Approximate values from a learned model for real and hypothetical materials.

Sr3Nb2O8 [R-3], Sr vacancy, in the growth that favours it most by ML-r²SCAN with HSE06 band edges (remark: further charges may be stable) => energy of defect formation with the Fermi level at the gap centre 1.2 eV
MgO₈Zn₇ [P3m1, no. 156], missing O atom (VO), Δμ at the growth limit of lowest defect ΔHf by ML-r²SCAN with HSE06 band edges (remark: further charges may be stable) => energy of defect formation with the Fermi level at the gap centre 0.5 eV
Ga₂O₃ [C2/m, no. 12], Ga-site Ni (NiGa) by an ML model of the study of a defect (r²SCAN, against HSE06's band edges, with one trapped carrier's self-interaction removed) (remark: further charges may be stable) => ΔEf of the defect at midgap under optimal growth conditions for its formation 1.0 eV
In₆O₁₂W [R3̄, no. 148], In-site Al (AlIn), Δμ at the growth limit of lowest defect ΔHf by ML-r²SCAN with HSE06 band edges (remark: further charges may be stable) => energy of defect formation with the Fermi level at the gap centre 0.7 eV
Sr2TeF2 [I4/mmm], interstitial H, in the growth that favours it most by ML-r²SCAN with HSE06 band edges (remark: further charges may be stable) => energy of defect formation with the Fermi level at the gap centre 2.0 eV
CaP₃ [C2/m, no. 12], P-site O (OP), Δμ at the growth limit of lowest defect ΔHf by ML-r²SCAN+rVV10 with HSE06 band edges (remark: further charges may be stable) => energy of defect formation with the Fermi level at the gap centre 2.3 eV
KO₁₀P₃Th [P2₁2₁2₁, no. 19], P self-interstitial (Pᵢ), Δμ at the growth limit of lowest defect ΔHf by ML-r²SCAN with HSE06 band edges (remark: further charges may be stable) => energy of defect formation with the Fermi level at the gap centre 4.1 eV
O₄SnTi [I4₁md, no. 109], O-site Cl (ClO), Δμ at the growth limit of lowest defect ΔHf by ML-r²SCAN with HSE06 band edges (remark: further charges may be stable) => energy of defect formation with the Fermi level at the gap centre 1.1 eV
BaS₄SnZn [Fdd2, no. 43], H interstitial (Hᵢ), Δμ at the growth limit of lowest defect ΔHf by ML-r²SCAN+rVV10 with HSE06 band edges (remark: further charges may be stable) => energy of defect formation with the Fermi level at the gap centre 1.3 eV
AsLa₃S₆ [Cmc2₁, no. 36], As antisite on the La site (AsLa), Δμ at the growth limit of lowest defect ΔHf by ML-r²SCAN+rVV10 with HSE06 band edges (remark: further charges may be stable) => energy of defect formation with the Fermi level at the gap centre 0.9 eV
CaF₆Sr₂ [Ibca, no. 73], Ca self-interstitial (Caᵢ), Δμ at the growth limit of lowest defect ΔHf by ML-r²SCAN+rVV10 with HSE06 band edges (remark: further charges may be stable) => energy of defect formation with the Fermi level at the gap centre -2.2 eV
GaSe2 [P1], O on Se's site, in the growth that favours it most by ML-r²SCAN+rVV10 with HSE06 band edges (remark: further charges may be stable) => energy of defect formation with the Fermi level at the gap centre 1.0 eV